crystal, symmetry, system, method, remark, result
orthorhombic Na2PtO2(001) on a cubic InP(110) substrate, -, -, ML-r2SCAN+rVV10, this method failed a lab check, ideal work of separation 0.4 J/m^2
Zn3Cd6Se6S2O, "Cmc2_1, no. 36", Li on the Zn site, ML-hybrid DFT (HSE06), further charges may be stable, ε(0/-1) − E_v 0.2 eV
Mo3In/amorphous HfO2 interface, -, -, ML-DFT (r2SCAN), a learned potential made the glass; this method failed a lab check, eWF 3.9 eV
a-(SiO2)0.477(MgO)0.36(Ta2O5)0.163, -, -, ML-r2SCAN with HSE06's shift, a learned potential made the glass; this method failed a lab check, predicted Tauc gap 5.3 eV
KMnSn6O16, "Pmmm, no. 47", -, ML-DFT (r2SCAN), -, modulus of rigidity (G) 68 GPa
BaSc3Te2Ge, "P4/nmm, no. 129", -, ML-DFT (r2SCAN), -, modulus of rigidity (G) 28 GPa
Cs6Zn3Sn3P8Ru2, "P3_121, no. 152", -, ML-DFT (r2SCAN), -, electronic part of the relative permittivity at the r²SCAN level 10
Sm9Fe8Ge12O48, "C2, no. 5", -, ML-DFT (r2SCAN), 4f levels left out, predicted band-gap energy 0.1 eV
SnSe, "Cmcm, no. 63", "(001) face, from the bulk band edges", ML-hybrid DFT (HSE06), -, VBM depth below vacuum 4.8 eV
Rb3SnO4, "Imm2, no. 44", -, ML-hybrid DFT (HSE06), -, predicted band-gap energy 3.3 eV
Cd3Bi(PO4)3, "Cc, no. 9", (20-1) face, ML-DFT (r2SCAN), -, specific surface energy 0.6 J/m^2
Fm-3m Fe3Si(111) on P42/nmc ZrO2(001), -, -, ML-r2SCAN+rVV10 with HSE06 band edges, this method failed a lab check, φ_Bn 1.2 eV
Hf4BN2, "Cmcm, no. 63", (012) face, ML-DFT (r2SCAN), -, electron work function 3.6 eV
Pt(001) on top of rock salt-structured LiCl(001), -, -, ML-r2SCAN+rVV10, this method failed a lab check, ideal work of separation 0.6 J/m^2
AgAl3As2Te2, "P-4m2, no. 115", N on the Te site, ML-hybrid DFT (HSE06), further charges may be stable, ε(0/-1) − E_v 0.1 eV
CuHfO3, "Amm2, no. 38", "(110) face, from the bulk band edges", ML-hybrid DFT (HSE06), -, VBM depth below vacuum 7.3 eV
AgSi2P3, Cc, -, ML-DFT (r2SCAN), -, ε_s 14
amorphous Al41As37La22 oxynitride with 20% N, -, -, ML-DFT (r2SCAN), a learned potential made the glass, predicted band gap including tail states 3.0 eV
ordered BaSe0.5S0.5, "R-3m, no. 166", La on the Ba site, ML-hybrid DFT (HSE06), further charges may be stable, ε(+1/0) − E_v 2.9 eV
Ca2V(PO4)(P2O7), "P2_1/c, no. 14", "v_V migration, ion charge: 2, path: the easiest", ML-r2SCAN on a learned potential's paths, -, barrier height for migration 2.0 eV
CuAsS2, "Pna2_1, no. 33", -, ML-r2SCAN+D4, -, modulus of rigidity (G) 26 GPa
HfOTe, "P4/nmm, no. 129", at 300 K, ML-r2SCAN+rVV10, -, lattice thermal conductivity κ_pure of isotopically pure material 10 W m⁻¹ K⁻¹
Zr2Sc4Nb5N6, R-3m, -, ML-DFT (r2SCAN), -, bare plasma frequency ω_pl 3.2 eV
InSnTaS5, "P-1, no. 2", -, ML-DFT (r2SCAN), -, modulus of rigidity (G) 12 GPa